Calculated results with some random noise added

compound & space group & case & theory & remark & result \\
\hline
rutile SnO2 & - & nearest-neighbor pair of substitutional Nb on the Sn sublattice and In at a Sn site & approximate HSE06 & - & binding energy (positive if they attract) (between neutral defects) 3.02 eV \\
4H-SiC & - & nearest-neighbor pair of a Be_Si substitution and arsenic at a silicon site & approximate HSE06 & - & neutral complex dissociation energy 3.63 eV \\
wurtzite GaN & P63mc & Be on Ga's site next to Be on Ga's site & approximate HSE06 & the host may rearrange around Be_Ga–Be_Ga(+1) & equilibrium binding energy at the valence band's top 1.04 eV \\
zinc-blende GaP & - & substitutional sulfur on the phosphorus sublattice paired with a sulfur atom occupying a phosphorus site & approximate HSE06 & - & binding energy of the +2 complex -0.57 eV \\
HfZrO4 & Pc & nearest-neighbour pair of Sr on the Hf sublattice and substitutional Sc on the Hf site, an ordered alloy & approximate HSE06 & - & fixed-charge binding energy (q = -1) 0.29 eV \\
zinc-blende InP & F-43m & complex of one Sn atom in place of a host In atom and one N atom in place of a host P atom at nearest-neighbour separation & approximate HSE06 & - & Fermi-level-dependent binding energy at mid-gap 0.18 eV \\
B4 ZnO & - & Ga_Zn-Ga_Zn pair & approximate HSE06 & - & complex binding energy with E_F at mid-gap -0.14 eV \\
monoclinic ZrO2 & P21/c & Al atom occupying a Zr site paired with interstitial F & approximate HSE06 & Al_Zr–F_i can rearrange into a lower defect; F_i can rearrange into a lower defect & pair binding energy for a Fermi level at the conduction band's bottom 0.01 eV \\
anatase TiO2 & - & Nb at a Ti site beside a Mg_Ti substitution & approximate HSE06 & - & binding energy evaluated at the conduction band's bottom 0.22 eV \\
monoclinic HfO2 & - & S_O-Li_i complex & approximate HSE06 & a level of S_O–Li_i may be missing & fixed-charge binding energy (q = +3) -0.33 eV \\
α-quartz SiO2 & P3221 & V_O-H_i pair & approximate HSE06 & - & charge-neutral pair binding energy 1.33 eV \\
zinc-blende GaAs & - & substitutional Si on the As site adjacent to a single Zn atom replacing Ga & approximate HSE06 & - & E_B (neutral) -0.18 eV \\
beta-Ga2O3 & C2/m & Zn on Ga's site next to Zn on Ga's site & approximate HSE06 & - & fixed-charge binding energy (q = -2) -0.17 eV \\
In0.5Ga0.5As, with In and Ga in alternate (001) planes (the real alloy is mostly random) & - & In vacancy beside Sn at an In site & approximate HSE06 & Sn_In–v_In can rearrange into a lower defect; v_In can rearrange into a lower defect & binding energy for all-neutral constituents 0.94 eV \\